Learned estimates of DFT results for real and hypothetical materials (not first-principles results).

Formula	Space group	Functional	Plasma frequency [eV]
Ru$_{4}$YLaSi$_{4}$	P4mm	ML-r2SCAN	3.91